A fitted model's guesses for materials that may not exist (not simulated directly):

[ML-r2SCAN meta-GGA] FeTi2O6 (P42/mnm), (101) surface: ionisation energy = 7.1 eV
[ML-r²SCAN+rVV10] N₁₀H₁₀Sr₂O₂ (Cc, #9): estimated band-gap energy = 4.3 eV